Machine-learning estimates, not calculations

Q: What does ML-predicted HSE06 give for the Sn_Ga-F_i complex in zinc-blende GaAs?
A: The binding energy of the 0 complex is 0.4 eV.

Task: estimate the surrogate r2SCAN result for interstitial Co atoms, q = +2 in Al2O3 (C2/m) (θ-phase).
Answer: rate-limiting migration barrier 0.46 eV

Q: What does ML-predicted HSE06 give for a nearest-neighbor pair of interstitial gallium and germanium on the gallium site in β-Ga2O3?
A: The binding energy in the neutral charge state is 0.22 eV.

Task: estimate the ML-HSE06 result for substitutional Pt on the Si site next to Fe at a site normally held by C in 4H-SiC (P63mc).
Answer: binding energy (attraction positive) for Fe_C(+2) + Pt_Si(0) → Fe_C–Pt_Si(+2) 1.46 eV

Task: estimate the ML-estimated HSE06 result for the Cl_i defect and Li substituting for Ga side by side in wurtzite GaN (P63mc) (remark: shallow levels aren't counted).
Answer: location of ε(0/-1) above the valence band edge 0.92 eV

Q: What does estimated HSE06 give for substitutional Ca on the In sublattice next to substitutional N on the O sublattice in bixbyite In2O3?
A: The binding energy for all-neutral constituents is 1.44 eV.

Task: estimate the ML-HSE06 result for substitutional N on the O site paired with As occupying one O site at nearest-neighbour distance in InGaZnO4 (P2/m) (an ordered alloy) (remark: shallow levels aren't counted).
Answer: position of the +4/+2 level above the VBM 1.25 eV

Task: estimate the surrogate HSE06 result for Al on the Sc site next to an In atom occupying a Sc site in cubic Sc2O3 (Ia-3) (remark: shallow levels aren't counted).
Answer: transition level above valence band (+1/0) 0.52 eV

Task: estimate the ML-estimated HSE06 result for a pair made of the vanadium interstitial and La-site Mg in rhombohedral lanthanum aluminum oxide (remark: shallow levels aren't counted).
Answer: transition level ε(-1/0) measured from the VBM 4.63 eV

Q: What does ML-predicted HSE06 give for F on O's site next to Fe on Ti's site in tetragonal SrTiO3?
A: The binding energy at E_F = mid-gap is 0.03 eV.

Task: estimate the surrogate HSE06 result for F substituting for O paired with substitutional Fe on the Hf sublattice in HfO2 (Pca21).
Answer: Fermi-level-dependent binding energy at the host's own trapped hole's level -0.06 eV

Q: What does surrogate HSE06 give for Be migration by the interstitial mechanism in ZrO2 (P42/nmc) (tetragonal, charge +2)?
A: The migration barrier is 1.18 eV.

Task: estimate the ML-HSE06 result for B at a site normally held by N paired with In substituting for B at nearest-neighbour distance in h-BN (P63/mmc).
Answer: energy released by the reaction B_N(+1) + In_B(+1) → B_N–In_B(+2) 3.37 eV

Q: What does ML-r2SCAN give for interstitially diffusing Bi in the +3 charge state in wurtzite BeO?
A: The migration barrier is 2.44 eV.

Q: What does ML-predicted HSE06 give for substitutional Se on the O sublattice beside F replacing an O atom in α-quartz SiO2 (P3221)?
A: The binding energy (positive if they attract) (F_O(+1) + Se_O(+1) → F_O–Se_O(+2)) is -0.42 eV.

Q: What does estimated HSE06 give for the 1NN complex of the Nb_Zn substitutional defect with Ba substituting for Zn in wurtzite ZnO (P63mc)?
A: The energy released by the reaction Ba_Zn(0) + Nb_Zn(+2) → Ba_Zn–Nb_Zn(+2) is 0.1 eV.

Task: estimate the ML-HSE06 result for the nearest-neighbour pair of Zn on the Sn sublattice and the Na_Sn substitutional defect in rutile SnO2.
Answer: binding energy (attraction positive) for Na_Sn(-1) + Zn_Sn(0) → Na_Sn–Zn_Sn(-1) 1.61 eV

Q: What does estimated HSE06 give for Br on N's site next to Se on N's site in β-Si3N4 (P63/m) (remark: shallow levels aren't counted)?
A: The energy of the +1/-1 transition below the conduction band bottom is 1.35 eV.

Q: What does ML-HSE06 give for Te in place of one N atom beside substitutional Sc on the Al sublattice in wurtzite AlN?
A: The association energy for Sc_Al(0) + Te_N(-1) → Sc_Al–Te_N(-1) is 0.6 eV.

Q: What does ML-predicted HSE06 give for the Lu_Y-Si_Y complex in cubic Y2O3 (Ia-3)?
A: The binding energy (positive if they attract) (Lu_Y(0) + Si_Y(-1) → Lu_Y–Si_Y(-1)) is 0.13 eV.

Q: What does ML-predicted HSE06 give for a complex of an interstitial O atom and the C_S substitutional defect at nearest-neighbour separation in molybdenite (MoS2) (P63/mmc)?
A: The binding energy associated with C_S(-1) + O_i(0) → C_S–O_i(-1) is 0.69 eV.

Task: estimate the ML-predicted HSE06 result for the nearest-neighbour configuration of Si occupying one W site and a single Se vacancy in 2H-WSe2 (remark: shallow levels aren't counted).
Answer: -1/-2 level relative to the VBM 0.91 eV

Q: What does ML-predicted HSE06 give for Mg substituting for Hf paired with Zn substituting for Hf at nearest-neighbour distance in HfZrO4 (Pc) (an ordered alloy) (remark: shallow levels aren't counted)?
A: The -2/-4 level relative to the VBM is 1.83 eV.

Q: What does ML-estimated r2SCAN give for interstitially diffusing Ti [0] in InP (zinc-blende)?
A: The migration barrier is 1.17 eV.